Approximate values: calculated results with some random noise added.

Result for the As(Si)–H(i) center in zinc-blende SiGe (atomically ordered alloy) (remark: As_Si–H_i can rearrange into a lower defect), approximate HSE level, metastable (2+/+) charge transition level below the CBM: 1.17 eV.
Q: What is the approximate HSE metastable (-/2-) charge transition level below the CBM for the Ga(Sn)–Na(Sn) center in tetragonal tin monoxide? A: about 0.31 eV.
For the S(O)–Sn(Zn) center in wurtzite zinc oxide, the metastable (+/0) charge transition level below the CBM at the approximate HSE level of theory is 0.36 eV.
The table lists the approximate HSE metastable (4+/3+) charge transition level below the CBM for the F(O)–N(O) center in zircon-type hafnium silicate as about 6.89 eV.
Our approximate HSE estimate of the metastable (0/-) charge transition level below the CBM for the F(O)–N(i) center in monoclinic hafnia (P21/c, no. 14) (remark: F_O–N_i can rearrange into a lower defect) is 1.16 eV.
Modelling the Al(Hf)–Mg(Hf) center in HZO (Pc, no. 7, atomically ordered alloy) (remark: the host may rearrange around Al_Hf–Mg_Hf(-1)) with approximate HSE, one finds that the metastable (-/2-) charge transition level below the CBM is about 3.4 eV.
Approximate HSE metastable (-/2-) charge transition level below the CBM for the S(O)–Sr(Hf) center in monoclinic hafnia: about 3.5 eV.
Note on the C(O)–Mg(Hf) center in monoclinic hafnia (P21/c, no. 14): metastable (3+/2+) charge transition level below the CBM with approximate HSE is about 4.1 eV.
Property: metastable (2-/3-) charge transition level below the CBM; system: Mg on Si's site next to interstitial H in alpha-quartz SiO2 (P3221) (remark: Mg_Si–H_i(-3) is lower with its parts further apart; the host may rearrange around Mg_Si–H_i(-3); Mg_Si–H_i(-3) may not be converged); approximate HSE value: about 1.6 eV.
Note on the V(O)–H(i) center in rutile germania (P42/mnm, no. 136): metastable (3+/2+) charge transition level below the CBM with approximate HSE is about 1.50 eV.
